ReClF3 (P-1) by ML-r2SCAN+rVV10 => m_e* 16.1 m_0